crystal; theory; remark; result
InAs1−xPx (x = 0.8125)/ZnxMg1−xSe (x = 0.625) heterojunction, coherently strained to (001)-oriented InP; ML-HSE06 + spin-orbit coupling; this method failed a lab check; Ev(InAs0.1875P0.8125) - Ev(Zn0.625Mg0.375Se) 0.78 eV
In0.625Ga0.375As0.6875P0.3125/AlAs0.5Sb0.5 on In0.375Ga0.625As(001); ML-HSE06 + spin-orbit coupling; this method failed a lab check; Ev(In0.625Ga0.375As0.6875P0.3125) - Ev(AlAs0.5Sb0.5) -0.13 eV
In0.5Ga0.5As/InAs on InP(001); ML-HSE06 + spin-orbit coupling; this method failed a lab check; Ev(In0.5Ga0.5As) - Ev(InAs) -0.14 eV
Mg0.125Zn0.875O/GaN on In0.25Ga0.75N(0001); ML-HSE06 + spin-orbit coupling; this method failed a lab check; Ev(Mg0.125Zn0.875O) - Ev(GaN) -0.12 eV
AlAs1−xSbx (x = 0.5625)/InxAl1−xAs (x = 0.5) heterojunction, coherently strained to (001)-oriented InAs; ML-HSE06 + spin-orbit coupling; this method failed a lab check; Ev(AlAs0.4375Sb0.5625) - Ev(In0.5Al0.5As) 0.17 eV
gallium phosphide/In0.25Al0.75As0.625Sb0.375 heterojunction, coherently strained to (001)-oriented AlP; ML-HSE06 + spin-orbit coupling; this method failed a lab check; Ev(GaP) - Ev(In0.25Al0.75As0.625Sb0.375) -1.00 eV
AlxGa1−xSb (x = 0.125)/In0.25Al0.75As0.1875Sb0.8125 heterojunction, coherently strained to (001)-oriented GaSb; ML-HSE06 + spin-orbit coupling; this method failed a lab check; Ev(Al0.125Ga0.875Sb) - Ev(In0.25Al0.75As0.1875Sb0.8125) 0.33 eV
In0.0625Al0.1875Ga0.75As0.1875Sb0.8125/AlxGa1−xSb (x = 0.75) heterojunction, coherently strained to (110)-oriented MgS0.5Te0.5; ML-HSE06 + spin-orbit coupling; this method failed a lab check; Ev(In0.0625Al0.1875Ga0.75As0.1875Sb0.8125) - Ev(Al0.75Ga0.25Sb) 0.11 eV
In0.0625Al0.9375As0.5P0.5/GaAs0.3125P0.6875 on Al0.75Ga0.25As(110); ML-HSE06 + spin-orbit coupling; this method failed a lab check; Ev(In0.0625Al0.9375As0.5P0.5) - Ev(GaAs0.3125P0.6875) -0.49 eV
Al0.25Ga0.75As/InP on In0.25Ga0.75As(001); ML-HSE06 + spin-orbit coupling; this method failed a lab check; Ev(Al0.25Ga0.75As) - Ev(InP) 0.29 eV
Al0.375Ga0.625As0.875P0.125/GaAs on AlAs0.75P0.25(001); ML-HSE06 + spin-orbit coupling; this method failed a lab check; Ev(Al0.375Ga0.625As0.875P0.125) - Ev(GaAs) -0.29 eV
In0.375Ga0.625As0.125Sb0.875/In0.0625Al0.9375Sb on InAs(001); ML-HSE06 + spin-orbit coupling; this method failed a lab check; Ev(In0.375Ga0.625As0.125Sb0.875) - Ev(In0.0625Al0.9375Sb) 0.42 eV
In0.9375Ga0.0625As/In0.8125Al0.1875As0.125P0.875 on InP(001); ML-HSE06 + spin-orbit coupling; this method failed a lab check; Ev(In0.9375Ga0.0625As) - Ev(In0.8125Al0.1875As0.125P0.875) 0.57 eV
silicon/InxAl1−xP (x = 0.0625) heterojunction, coherently strained to (001)-oriented GaAs; ML-HSE06 + spin-orbit coupling; this method failed a lab check; Ev(Si) - Ev(In0.0625Al0.9375P) 0.69 eV
AlAs1−xSbx (x = 0.4375)/Hg0.3125Mg0.6875S0.5Se0.5 heterojunction, coherently strained to (001)-oriented GaSb; ML-HSE06 + spin-orbit coupling; this method failed a lab check; Ev(AlAs0.5625Sb0.4375) - Ev(Hg0.3125Mg0.6875S0.5Se0.5) 1.27 eV
GaAs1−xSbx (x = 0.75)/In0.5Al0.5As0.625Sb0.375 heterojunction, coherently strained to (001)-oriented InP; ML-HSE06 + spin-orbit coupling; this method failed a lab check; Ev(GaAs0.25Sb0.75) - Ev(In0.5Al0.5As0.625Sb0.375) 0.41 eV
indium arsenide/Al0.75Ga0.25As0.625P0.375 heterojunction, coherently strained to (001)-oriented GaAs; ML-HSE06 + spin-orbit coupling; this method failed a lab check; Ev(InAs) - Ev(Al0.75Ga0.25As0.625P0.375) 0.86 eV
InxGa1−xAs (x = 0.9375)/In0.625Al0.375N0.75Sb0.25 heterojunction, coherently strained to (110)-oriented InP; ML-HSE06 + spin-orbit coupling; this method failed a lab check; Ev(In0.9375Ga0.0625As) - Ev(In0.625Al0.375N0.75Sb0.25) 0.12 eV
AlAs1−xPx (x = 0.625)/MgS1−xTex (x = 0.125) heterojunction, coherently strained to (110)-oriented Ge; ML-HSE06 + spin-orbit coupling; this method failed a lab check; Ev(AlAs0.375P0.625) - Ev(MgS0.875Te0.125) 1.12 eV
InxAl1−xAs (x = 0.5625)/silicon heterojunction, coherently strained to (110)-oriented Ge; ML-HSE06 + spin-orbit coupling; this method failed a lab check; Ev(In0.5625Al0.4375As) - Ev(Si) 0.11 eV
In0.375Al0.125Ga0.5As/magnesium sulfide heterojunction, coherently strained to (110)-oriented Ge; ML-HSE06 + spin-orbit coupling; this method failed a lab check; Ev(In0.375Al0.125Ga0.5As) - Ev(MgS) 2.54 eV
Al0.875Ga0.125P/Al0.25Ga0.75As0.875P0.125 on Al0.5Ga0.5P(110); ML-HSE06 + spin-orbit coupling; this method failed a lab check; Ev(Al0.875Ga0.125P) - Ev(Al0.25Ga0.75As0.875P0.125) -1.06 eV
In0.375Al0.375Ga0.25As/In0.1875Ga0.8125As0.5625P0.4375 on InP(001); ML-HSE06 + spin-orbit coupling; this method failed a lab check; Ev(In0.375Al0.375Ga0.25As) - Ev(In0.1875Ga0.8125As0.5625P0.4375) -0.19 eV
germanium/AlxGa1−xAs (x = 0.875) heterojunction, coherently strained to (001)-oriented InP; ML-HSE06 + spin-orbit coupling; this method failed a lab check; Ev(Ge) - Ev(Al0.875Ga0.125As) 1.04 eV
Si1−xGex (x = 0.71875)/Si1−xGex (x = 0.34375) heterojunction, coherently strained to (110)-oriented Si; ML-HSE06 + spin-orbit coupling; this method failed a lab check; Ev(Si0.28125Ge0.71875) - Ev(Si0.65625Ge0.34375) 0.40 eV
In0.4375Al0.5625As0.75Sb0.25/InxAl1−xAs (x = 0.6875) heterojunction, coherently strained to (001)-oriented In0.5625Ga0.4375As0.8125Sb0.1875; ML-HSE06 + spin-orbit coupling; this method failed a lab check; Ev(In0.4375Al0.5625As0.75Sb0.25) - Ev(In0.6875Al0.3125As) 0.14 eV
InAs0.3125P0.6875/In0.5625Al0.4375As on InP(001); ML-HSE06 + spin-orbit coupling; this method failed a lab check; Ev(InAs0.3125P0.6875) - Ev(In0.5625Al0.4375As) -0.02 eV
InxAl1−xAs (x = 0.4375)/Al0.125Ga0.875As0.5P0.5 heterojunction, coherently strained to (110)-oriented GaAs; ML-HSE06 + spin-orbit coupling; this method failed a lab check; Ev(In0.4375Al0.5625As) - Ev(Al0.125Ga0.875As0.5P0.5) 0.14 eV
InxGa1−xAs (x = 0.5625)/GaAs1−xSbx (x = 0.5625) heterojunction, coherently strained to (001)-oriented InAs; ML-HSE06 + spin-orbit coupling; this method failed a lab check; Ev(In0.5625Ga0.4375As) - Ev(GaAs0.4375Sb0.5625) -0.33 eV
InxAl1−xP (x = 0.625)/HgxZn1−xSe (x = 0.3125) heterojunction, coherently strained to (001)-oriented AlAs; ML-HSE06 + spin-orbit coupling; this method failed a lab check; Ev(In0.625Al0.375P) - Ev(Hg0.3125Zn0.6875Se) -0.11 eV
In0.3125Ga0.6875As0.0625Sb0.9375/MgS1−xTex (x = 0.625) heterojunction, coherently strained to (110)-oriented GaSb; ML-HSE06 + spin-orbit coupling; this method failed a lab check; Ev(In0.3125Ga0.6875As0.0625Sb0.9375) - Ev(MgS0.375Te0.625) 1.75 eV
In0.375Al0.1875Ga0.4375As/Al0.75Ga0.25P0.6875Sb0.3125 heterojunction, coherently strained to (001)-oriented InP; ML-HSE06 + spin-orbit coupling; this method failed a lab check; Ev(In0.375Al0.1875Ga0.4375As) - Ev(Al0.75Ga0.25P0.6875Sb0.3125) -0.03 eV